{"compound": "CaCdAsH", "space_group": "R-3m", "method": "ML-r2SCAN", "me* [m0]": 0.29}
{"compound": "triclinic Mn2CrBa(PO4)2(OH)2", "space_group": "P-1, no. 2", "method": "ML-r2SCAN+U", "me* [m0]": 8.5}
{"compound": "monoclinic Mn2CrTaO6", "space_group": "C2/m, no. 12", "method": "ML-r2SCAN+U", "me* [m0]": 1.37}
{"compound": "Sn2CuBiS4", "space_group": "I-4", "method": "ML-r2SCAN", "me* [m0]": 0.52}
{"compound": "cubic In2MnGeBr6", "space_group": "Fm-3m, no. 225", "method": "ML-r2SCAN+U+rVV10", "me* [m0]": 0.39}
{"compound": "orthorhombic MoSe2Cl12", "space_group": "Fdd2, no. 43", "method": "ML-r2SCAN+rVV10", "me* [m0]": 9.6}
{"compound": "K2SmAu3O7", "space_group": "P21/m", "method": "ML-r2SCAN", "me* [m0]": 1.41}
{"compound": "hexagonal BiTaF8", "space_group": "P63/mcm, no. 193", "method": "ML-r2SCAN+rVV10", "me* [m0]": 4.2}
{"compound": "Ba2Tl2GeTe2Se6", "space_group": "C222", "method": "ML-r2SCAN+rVV10", "me* [m0]": 0.39}
{"compound": "trigonal KNaZrF6", "space_group": "P-31c, no. 163", "method": "ML-r2SCAN", "me* [m0]": 11.5}
{"compound": "Sr2CoGe2O7", "space_group": "P-421m", "method": "ML-r2SCAN+U", "me* [m0]": 0.44}
{"compound": "K2C6S4O25", "space_group": "P4332", "method": "ML-r2SCAN", "me* [m0]": 2.24}
{"compound": "Gd2Si2O7", "space_group": "C2/m", "method": "ML-r2SCAN", "me* [m0]": 1.83}
{"compound": "triclinic TlFeSb2O7", "space_group": "P-1, no. 2", "method": "ML-r2SCAN", "me* [m0]": 1.94}
{"compound": "triclinic Ba4Sr2Mg2ZnMo3N12", "space_group": "P-1, no. 2", "method": "ML-r2SCAN", "me* [m0]": 1.78}
{"compound": "monoclinic Mg8Sn2S5O5", "space_group": "C2/m, no. 12", "method": "ML-r2SCAN", "me* [m0]": 0.51}
{"compound": "monoclinic C8H5NO8U", "space_group": "C2/c, no. 15", "method": "ML-r2SCAN", "me* [m0]": 29}
{"compound": "orthorhombic Li2Si7As6", "space_group": "Pna21, no. 33", "method": "ML-r2SCAN+rVV10", "me* [m0]": 0.51}
{"compound": "monoclinic Si10H9BrClNO2", "space_group": "P21, no. 4", "method": "ML-r2SCAN+rVV10", "me* [m0]": 2.22}
{"compound": "monoclinic BaLa2BeO5", "space_group": "C2/m, no. 12", "method": "ML-r2SCAN", "me* [m0]": 1.21}
{"compound": "orthorhombic SrGa2Se2S2", "space_group": "Fddd, no. 70", "method": "ML-r2SCAN+rVV10", "me* [m0]": 0.50}
{"compound": "orthorhombic Li19Pu3FeP2O25", "space_group": "P212121, no. 19", "method": "ML-r2SCAN+U", "me* [m0]": 26.5}
{"compound": "triclinic Y7C2OI12", "space_group": "P-1, no. 2", "method": "ML-r2SCAN+rVV10", "me* [m0]": 2.8}
{"compound": "monoclinic AgCu2TaTe2S2", "space_group": "P2, no. 3", "method": "ML-r2SCAN", "me* [m0]": 1.15}
{"compound": "triclinic C4H12O6P2", "space_group": "P-1, no. 2", "method": "ML-r2SCAN+rVV10", "me* [m0]": 1.10}
{"compound": "orthorhombic PuNb3O10", "space_group": "Fddd, no. 70", "method": "ML-r2SCAN+U", "me* [m0]": 4.9}
{"compound": "Rb4TbYb3P16O48", "space_group": "P-1", "method": "ML-r2SCAN", "me* [m0]": 48}
{"compound": "monoclinic Be7H2NBr2Cl", "space_group": "P21/m, no. 11", "method": "ML-r2SCAN+rVV10", "me* [m0]": 0.75}
{"compound": "orthorhombic Rb3RhO3", "space_group": "Cmcm, no. 63", "method": "ML-r2SCAN", "me* [m0]": 8.8}
{"compound": "Sn18H14Cl2N2Pd", "space_group": "C2/c", "method": "ML-r2SCAN+rVV10", "me* [m0]": 0.72}
{"compound": "monoclinic Ba2ScUS6", "space_group": "P21/c, no. 14", "method": "ML-r2SCAN+rVV10", "me* [m0]": 3.3}
{"compound": "monoclinic Sr2YAg5Se6", "space_group": "C2/m, no. 12", "method": "ML-r2SCAN", "me* [m0]": 0.29}